# A fitted model's guesses for possibly hypothetical materials

[ML-r2SCAN meta-GGA] monoclinic Ti(SO₄)₂ in C2/c, #15, at a temperature of 300 K: isotopically pure lattice thermal conductivity = 1.94 W/(m K)
[ML-r2SCAN+rVV10] monoclinic LiGaTeS in Cc, #9, temperature: 300: mean lattice thermal conductivity with one isotope of each element at 300 K by the Boltzmann equation in r2SCAN = 6.4 W/(m K)
[ML-r2SCAN meta-GGA] orthorhombic Er₂(SO₄)₃ in Pbcn, #60, at a temperature of 300 K: isotopically pure lattice thermal conductivity = 0.89 W/(m K)
[ML-r2SCAN+rVV10] orthorhombic Ba₂RaSrO₄ in Pmc2₁, #26: mean lattice thermal conductivity with one isotope of each element at 300 K by the Boltzmann equation in r2SCAN = 2.13 W/(m K)
[ML-r2SCAN meta-GGA] orthorhombic Be₃Co₂C₅N₁₀ in Pmma, #51, at a temperature of 300 K: isotopically pure lattice thermal conductivity = 15.6 W/(m K)
[ML-r2SCAN meta-GGA] trigonal Mg₂ThSiN₄ in P3₁21, #152: mean lattice thermal conductivity with one isotope of each element at 300 K by the Boltzmann equation in r2SCAN = 2.91 W/(m K)
[ML-r2SCAN+rVV10] tetragonal CdZn₃Se₄ in I4̄2m, #121, temperature: 300: mean lattice thermal conductivity with one isotope of each element at 300 K by the Boltzmann equation in r2SCAN = 8.2 W/(m K)
[ML-r2SCAN meta-GGA] orthorhombic Mg₈B₅N₁₀Cl in Fdd2, #43, at a temperature of 300 K: isotopically pure lattice thermal conductivity = 6.3 W/(m K)